## orthorhombic Hf₇H₄N₅O₄ (Pmmn)
ML-GGA-PBEsol results
estimated band gap: 0.00 eV

## cubic ZrW₂O₈ (P2₁3), T/K = 300
ML-r²SCAN results
isotopically pure lattice thermal conductivity: 1.20 W/(m K)

## orthorhombic SiS₂(010)/orthorhombic BaI₂(001) interface, coincidence cell 2
ML-r2SCAN+rVV10 with HSE06 band edges results
valence offset (film less substrate): -1.28 eV

## amorphous boron silicon aluminum oxide (Si/(B+Si+Al) = 0.33, Al/(B+Si+Al) = 0.14)
ML-r2SCAN+rVV10 results
remark: a learned potential made the glass
Young's modulus: 42.7 GPa

## amorphous SiLaON (29 at.% Si, 7.2 at.% La, 53.6 at.% O and 10.2 at.% N)
ML-r2SCAN+rVV10 results
remark: a learned potential made the glass
density: 3.40 g/cm³

## rhombohedral Zr₄AlC₂Se₃ (R-3m)
ML-r²SCAN results
formation energy: -1.23 eV per atom

## amorphous SiO₂/HfO₂ stack with an oxide layer whose cations are 75% barium and 25% molybdenum
ML-r²SCAN results
remark: a learned potential made the glass; this method failed a lab check; the HfO2 is largely crystalline
threshold shift: -1.148 V

## amorphous Mg-Te-Se-Sb (31 at.% Te, 22 at.% Se and 14 at.% Sb, balance Mg)
ML-r2SCAN with HSE06's shift results
remark: a learned potential made the glass; this method failed a lab check
estimated Tauc gap: 1.62 eV

## amorphous Dy0.6La0.4O1.5 on 4H-SiC
ML-r2SCAN with hybrid band edges results
remark: a learned potential made the glass; this method failed a lab check; 4f levels left out
electron barrier: -0.10 eV

## trigonal BiMoO₄ (P-3m1)
ML-HSE results
estimated band gap: 0.58 eV

## Bi(0001)/Sr-ended SrZrO₃(101) interface
ML-r2SCAN+rVV10 results
remark: this method failed a lab check
work of separation: 0.37 J/m²

## orthorhombic GdRhCu₂ (150) surface (Cmcm)
ML-r²SCAN results
work function: 3.66 eV

## AuCu3 on AlGaSb2(110)
ML-r²SCAN results
interface energy: 0.63 J/m²

## AgMg(110)/corundum-structured Al₂O₃(01−12) interface
ML-r2SCAN+rVV10 with HSE06 band edges results
electron barrier: 3.39 eV

## monoclinic ordered Zn₂In₀.₅Al₂.₅ (C2/m)
ML-r²SCAN results
estimated band gap: 0.00 eV

## Na3NpV2S6 (C2/m), S on V's site
ML-r2SCAN with HSE06 band edges results
remark: further charges may be stable
transition level above valence band (+1/0): 0.47 eV

## hexagonal Sc₂CuSi₂Ni (P6₃/mmc)
ML-r²SCAN results
bulk modulus: 123 GPa

## hexagonal CoMgF₄ (P6₃/mmc), T/K = 300
ML-r2SCAN+U results
isotopically pure lattice thermal conductivity: 8.6 W/(m K)

## Cd impurity in Ni at T = 450 K
ML-r²SCAN results
free energy of segregation to grain boundaries: -0.74 eV

## amorphous indium zinc gallium lanthanum oxide (In/(In+Zn+Ga+La) = 0.37, Ga/(In+Zn+Ga+La) = 0.21, La/(In+Zn+Ga+La) = 0.04)
ML-r²SCAN results
remark: a learned potential made the glass
static dielectric constant: 14.5

## tetragonal Na₂BaGeO₄ (I-42m), interchange of one Ba atom and one Ge atom, charge: 0
ML-r2SCAN+U results
energy to exchange two nearby atoms: 6.16 eV

## hexagonal NbIr₃ (P6₃/m)
ML-r²SCAN results
bulk modulus: 337 GPa

## hexagonal ZrGaSi (0001) surface (P6₃/mmc)
ML-r²SCAN results
work function: 4.35 eV

## MgCl2 (Pa-3), (100) surface, from the bulk band edges
ML-HSE results
ionization potential: 8.99 eV